At the ML-r2SCAN+rVV10 level, glassy SnInSeS (atomic ratio Sn:In:Se:S = 37:19:17:27) (remark: a learned potential made the glass) shows a formation energy per atom (E_form) of -0.30 eV per atom.
At the ML-r2SCAN+rVV10 level, amorphous Ge36In12S21Te31 (remark: a learned potential made the glass) shows a formation energy per atom (E_form) of -0.13 eV per atom.
At the ML-r2SCAN+rVV10 level, Os(0001) on Zr-terminated SrZrO3(101) (orthorhombic perovskite type) (remark: this method failed a lab check) shows an interface separation energy of 1.61 J/m^2.
According to ML-r2SCAN with HSE06's shift, amorphous Ge15Se57Te28 (remark: a learned potential made the glass; this method failed a lab check) has an estimated Eg (Tauc) of 1.12 eV.